Rough figures, taken from calculations and perturbed at random.

The valence band offset E_v(Al₀.₂₅Ga₀.₇₅N) − E_v(GaN) that approximate HSE06 hybrid DFT assigns to the interface of Al0.25Ga0.75N on GaN(0001) is about -0.2 eV.
Method: approximate r2SCAN meta-GGA; property: valence band offset E_v(Ge) − E_v(Si); structure: the Ge/Si(111) interface; value: 0.76 eV.
Going by approximate HSE06 hybrid DFT, the valence band offset E_v(InAs) − E_v(GaSb) for the InAs/GaSb(001) heterojunction should be about -0.33 eV.
We consider the interface of GaP on Si(001), for which the approximate HSE06 hybrid DFT valence band offset E_v(GaP) − E_v(Si) is -0.7 eV.
Property: valence band offset E_v(InAs) − E_v(GaSb); system: the InAs/GaSb(001) heterojunction; approximate r2SCAN meta-GGA value: about -0.48 eV.
Within approximate HSE06 hybrid DFT, the valence band offset E_v(In₀.₅Ga₀.₅P) − E_v(GaAs) for the In₀.₅Ga₀.₅P/GaAs(001) heterojunction comes to -0.24 eV.
For the GaAs/Ge(110) heterointerface, the approximate HSE06 hybrid DFT valence band offset E_v(GaAs) − E_v(Ge) is -0.67 eV.
If you need the valence band offset E_v(Ge) − E_v(Si) for the Ge/Si(111) interface, approximate r2SCAN meta-GGA gives about 0.9 eV.
The valence band offset E_v(In₀.₅Ga₀.₅P) − E_v(GaAs) for the interface of In0.5Ga0.5P on GaAs(001), according to approximate HSE06 hybrid DFT, is -0.24 eV.
[approximate HSE06 hybrid DFT] The valence band offset E_v(AlN) − E_v(GaN) for the AlN/GaN(0001) heterojunction is about -0.35 eV.
If approximate HSE06 hybrid DFT is used for the Si₀.₇₅Ge₀.₂₅/Si(110) heterointerface (remark: the alloy is an ordered stand-in), the resulting valence band offset E_v(Si₀.₇₅Ge₀.₂₅) − E_v(Si) is about 0.0 eV.
